Predictions of a model fitted to DFT for possibly hypothetical materials (not first-principles results):

Q: What does ML-r2SCAN+D3 give for amorphous As28Ge9Ga63 (remark: a learned potential made the glass)?
A: The formation energy per atom is -0.39 eV per atom.